Estimates for ideal, clean interfaces

Pd7Se2 (001)/Ta3AlC2 (0001) stack by surrogate r2SCAN+rVV10 -> ideal work of separation 4 J m⁻²
Co2FeAl (110)/BiInO3 (100) stack by surrogate r2SCAN+rVV10 (remark: this method failed a lab check: work of separation) -> ideal work of separation 2 J m⁻²
Ca3VN3 (010)/Ba2TiSi2O8 (100) stack by surrogate r2SCAN+rVV10 -> ideal work of separation 1.3 J m⁻²
C2 Ni5Ge3(100) on I-42d ZnSiAs2(110) by surrogate r2SCAN+rVV10 (remark: this method failed a lab check: work of separation) -> ideal work of separation 2.1 J m⁻²
HfB2 (0001)/InP (111)A stack by surrogate r2SCAN+rVV10 (remark: this method failed a lab check: work of separation) -> ideal work of separation 3.2 J m⁻²
YB6 (110)/tetragonal BaTiO3 (210) stack by surrogate r2SCAN+rVV10 (remark: this method failed a lab check: work of separation) -> ideal work of separation 1.9 J m⁻²
P63/mcm Ti5Si3(0001) on P4/mbm Hf3Ge2(110) by surrogate r2SCAN+rVV10 -> ideal work of separation 3.5 J m⁻²
Ta (110)/ScTe (10-10) stack by surrogate r2SCAN+rVV10 -> ideal work of separation 1.4 J m⁻²